Properties predicted by machine learning for real and hypothetical materials:

- O3PY in R3m, at T = 300 K: ML-r2SCAN median relaxation time of heat-carrying phonons 16.9 ps
- Ag7CaLu7SSe7Te7 in P2/m: ML-r2SCAN shifted to the HSE06 gap birefringence Δn at long wavelengths 0.084
- strontium zinc germanide SrZn4Ge3 in P4/mmm: ML-r2SCAN ρλ product along the least favorable axis 34.7 ×10⁻¹⁶ Ω m²
- Zn-In-Ga compound Zn2In3Ga7 in P2/m: ML-r2SCAN Poisson's ratio σ 0.384
- Zr3TaSi8Ru8 in I4/mmm: ML-r2SCAN average sound velocity 4.00 km/s
- CaLaO6RuSr in P1, at T = 300 K: ML-r2SCAN heat-capacity-weighted mean anharmonic linewidth relative to frequency (%) 3.36
- Ca2O2S3Sb2 in C2/m: ML-r2SCAN + spin-orbit coupling energy separation of the spin-split conduction bands 0.0 meV
- Zr-Ta-In compound Zr6TaIn5 in Cmmm: ML-r2SCAN cohesive energy 4.81 eV per atom